Compound & Method & Remark & Result \\
\hline
LiCl(100)/trigonal SiO$_2$(10$\bar{1}$0) interface & ML-r2SCAN+rVV10 & this method failed a lab check & work of separation W$_{sep}$ 1.36 J m-2 \\
CoAl(110) on YVO4(110) (zircon structure) & ML-r2SCAN+rVV10 with HSE06 band edges & - & E$_c$ − E$_F$ at the interface 0.38 eV \\
a-Ge$_{28}$Si$_9$Sb$_{25}$Te$_{38}$ (at.%) & ML-hybrid DFT (HSE06) & a learned potential made the glass & predicted E$_g$ (without band tails) 1.27 eV \\
ZnGeO$_3$(0001) with a hexagonal BN(0001) overlayer & ML-r2SCAN+rVV10 with HSE06 band edges & - & ΔE$_v$ (BN relative to ZnGeO$_3$) 0.34 eV \\